Estimated by a model fitted to DFT

* R3̄c LaAlO₃(112̄0)/F4̄3m SiC(110) interface: estimated r²SCAN+rVV10 work of separation 3.3 J/m²
* Fd3̄m YIr₂(110)/Pm3̄m LaAlO₃(110) interface: estimated r²SCAN+rVV10 (remark: this method failed a lab check: work of separation) work of separation 1.7 J/m²
* Cmcm NaAlF4(010) on Cmcm MgTi2O5(001): estimated r²SCAN+rVV10 work of separation 0.8 J/m²
* Fm3̄m Rh(111)/I4/mcm Ir₃Si(101) interface: estimated r²SCAN+rVV10 work of separation 5 J/m²
* I4/m Nb₅Te₄(110)/P6₃/mmc Ti(0001) interface: estimated r²SCAN+rVV10 work of separation 2.4 J/m²
* P-3m1 ZrSe2(0001) on Fm-3m SnTe(100): estimated r²SCAN+rVV10 work of separation 0.4 J/m²
* Cmc2₁ Ag₅SbS₄(110)/I4̄2d AgAlTe₂(101) interface: estimated r²SCAN+rVV10 work of separation 0.6 J/m²
* Cmcm YGe(111)/P6̄m2 WN(0001) interface: estimated r²SCAN+rVV10 work of separation 3.8 J/m²
* Fm3̄m GeTe(100)/P3̄m1 MgAl₂C₂(0001) interface: estimated r²SCAN+rVV10 work of separation 0.9 J/m²
* P3̄1m Ta₂N(101̄0)/P6₂22 NbGe₂(101̄1) interface: estimated r²SCAN+rVV10 work of separation 3.4 J/m²
* Im3̄m Ta(110)/Fm3̄m MgO(100) interface: estimated r²SCAN+rVV10 (remark: this method failed a lab check: work of separation) work of separation 0.9 J/m²
* Pm3̄m TiIr₃(110)/Pm3̄m SrTiO₃(110) interface: estimated r²SCAN+rVV10 (remark: this method failed a lab check: work of separation) work of separation 2.3 J/m²
* P6₄22 TaSi₂(101̄0)/Cmcm InBr(010) interface: estimated r²SCAN+rVV10 (remark: this method failed a lab check: work of separation) work of separation 1.4 J/m²
* P63/mmc BaAgP(10-10) on F-43m InP(110): estimated r²SCAN+rVV10 work of separation 0.7 J/m²
* I4/mcm TiSb₂(110)/P4₂/mnm SnO₂(101) interface: estimated r²SCAN+rVV10 (remark: this method failed a lab check: work of separation) work of separation 3.1 J/m²
* CrB-type YSi(010)–Al₃Sc(111) interface: estimated r²SCAN+rVV10 (remark: this method has passed no lab check, and failed one on pairs that react) work of separation 1.8 J/m²